Estimated by a model fitted to DFT

1. NaInSe2(10-11) [R-3m] on thallium bismuth sulfide (0001) [R-3m]: ML-estimated r2SCAN+rVV10 interfacial work of separation 0.49 J m⁻²
2. nickel antimonide (0001) [P63/mmc] on Co2MnAl(111) [Fm-3m]: ML-estimated r2SCAN+rVV10 interfacial work of separation 4.8 J m⁻²
3. P63/mcm Hf5Ge3(0001) on P-3m1 ZrSe2(0001): ML-estimated r2SCAN+rVV10 (remark: this method failed a lab check: work of separation) interfacial work of separation 1.83 J m⁻²
4. Pnnm RuAs2(101) on F-43m ScNiBi(100): ML-estimated r2SCAN+rVV10 interfacial work of separation 2.48 J m⁻²
5. Pm-3m TaIr3(110) on R-3 MgTiO3(01-12): ML-estimated r2SCAN+rVV10 (remark: this method failed a lab check: work of separation) interfacial work of separation 2.18 J m⁻²
6. potassium(100) [Im-3m] on erbium antimonide (100) [Fm-3m]: ML-estimated r2SCAN+rVV10 interfacial work of separation 0.58 J m⁻²
7. YbIn(110) [Pm-3m] on ScPt3(100) [Pm-3m]: ML-estimated r2SCAN+rVV10 interfacial work of separation 3.66 J m⁻²
8. germanium(110) [Fd-3m] on magnesium selenide (100) [Fm-3m]: ML-estimated r2SCAN+rVV10 interfacial work of separation 0.58 J m⁻²